Estimated by a model fitted to DFT

We ran estimated r2SCAN+rVV10 on P6/mmm HfB2(10-11) on Pm-3m TmTl(110) and found that its separation work is 2.66 J/m^2.
When a P4/mmm TiAl (101)/C2/m As2Te3 (100) junction is calculated with estimated r2SCAN+rVV10 (remark: this method failed a lab check: work of separation), the separation work is 1.71 J/m^2.